Machine-learning estimates, not calculations

Q: What does ML-predicted HSE06 give for a nearest-neighbor pair of a Cu_i interstitial and Nb replacing a Mo atom in bulk 2H-MoS2?
A: The association energy for Nb_Mo(-1) + Cu_i(+1) → Nb_Mo–Cu_i(0) is 0.51 eV.

Task: estimate the surrogate HSE06 result for the P_As-Se_As pair in zinc-blende BAs.
Answer: binding energy when E_F lies at the conduction band's bottom 0.12 eV

Task: estimate the surrogate HSE06 result for Sc on the Ti sublattice with Na occupying one Ti site as its nearest neighbour in rutile TiO2.
Answer: binding energy at E_F = mid-gap -0.28 eV

Task: estimate the ML-estimated HSE06 result for interstitial C next to interstitial Li in Si-I.
Answer: binding energy (Fermi level at the valence band's top) 0.38 eV

Q: What does ML-predicted HSE06 give for the Al-on-Hf substitution and the Ge-on-Si substitution side by side in zircon-type HfSiO4?
A: The neutral binding energy is 0.34 eV.

Task: estimate the ML-estimated HSE06 result for P substituting for O immediately neighbouring a single Cr interstitial in zincite (ZnO).
Answer: binding energy evaluated at mid-gap 1.62 eV

Q: What does estimated HSE06 give for the C monovacancy next to one B atom in place of a host C atom in C (Fd-3m)?
A: The energy lowering upon pairing, B_C(-1) + v_C(-2) → B_C–v_C(-3) is 1.3 eV.

Q: What does ML-estimated HSE06 give for one Cr atom in an interstitial position and Si occupying one W site on neighbouring sites in 2H-WS2?
A: The binding energy (positive if they attract) (Si_W(-2) + Cr_i(+1) → Si_W–Cr_i(-1)) is 1.52 eV.

Task: estimate the ML-HSE06 result for substitutional Ag on the In sublattice next to a P atom occupying an In site in zinc-blende InP.
Answer: association energy for Ag_In(-1) + P_In(+2) → Ag_In–P_In(+1) 0.87 eV

Task: estimate the estimated HSE06 result for a nearest-neighbor pair of N substituting for Si and In substituting for Ge in zinc-blende SiGe (an ordered alloy).
Answer: E_B (neutral) 1.66 eV

Task: estimate the ML-HSE06 result for a complex of Mg substituting for Ti and N substituting for O in tetragonal SrTiO3.
Answer: neutral complex dissociation energy 2.21 eV

Task: estimate the surrogate HSE06 result for Mo on La's site next to interstitial Ni in hexagonal La2O3.
Answer: binding energy (positive if they attract) (Mo_La(-3) + Ni_i(-1) → Mo_La–Ni_i(-4)) 1.11 eV

Q: What does ML-predicted HSE06 give for Sn on Al's site next to interstitial Be in sapphire (Al2O3)?
A: The charge-neutral pair binding energy is 1.58 eV.

Q: What does surrogate HSE06 give for N on Ge's site next to Pd on Ge's site in germanium?
A: The neutral-state association energy is 1.32 eV.

Q: What does ML-HSE06 give for Y in place of one Zr atom paired with a Zn_Zr substitution in HfZrO4 (Pc) (an ordered alloy)?
A: The equilibrium binding energy at mid-gap is -0.2 eV.

Task: estimate the estimated HSE06 result for I on O's site next to a vacancy of O in α-BeO.
Answer: fixed-charge binding energy (q = +1) 1.12 eV

Q: What does ML-HSE06 give for the Si_O-Zn_Ga complex in beta-Ga2O3 (C2/m)?
A: The binding energy of the neutral pair is 2.11 eV.

Task: estimate the surrogate HSE06 result for Zr at a site normally held by Si immediately neighbouring an interstitial Be atom in α-quartz SiO2.
Answer: stabilization energy of the pair in Zr_Si(0) + Be_i(+2) → Zr_Si–Be_i(+2) 0.39 eV

Task: estimate the estimated HSE06 result for Se on O's site next to Sn on Hf's site in monoclinic HfO2.
Answer: binding energy (positive if they attract) (Se_O(0) + Sn_Hf(0) → Se_O–Sn_Hf(0)) 0.61 eV

Task: estimate the ML-predicted HSE06 result for cadmium in place of one gallium atom paired with an oxygen atom at an interstitial site in wurtzite GaN.
Answer: reaction energy gain for Cd_Ga(0) + O_i(0) → Cd_Ga–O_i(0) 0.73 eV

Task: estimate the ML-predicted HSE06 result for an interstitial Co atom and a single Te vacancy side by side in zinc-blende CdTe.
Answer: binding energy of the +3 complex -0.49 eV

Task: estimate the ML-predicted HSE06 result for the Mg_C-H_i complex in 4H-SiC.
Answer: reaction energy gain for Mg_C(+1) + H_i(+1) → Mg_C–H_i(+2) 1.21 eV

Task: estimate the ML-HSE06 result for an interstitial Co atom as a nearest neighbour of Zn substituting for Zr in ZrSiO4 (I41/amd).
Answer: fixed-charge binding energy for Zn_Zr(-2) + Co_i(+2) → Zn_Zr–Co_i(0) 2.48 eV

Q: What does ML-predicted HSE06 give for an extra C atom between lattice sites directly beside substitutional Br on the Se site in 2H-WSe2?
A: The binding energy associated with Br_Se(+1) + C_i(-1) + e⁻ → Br_Se–C_i(-1) is 0.84 eV.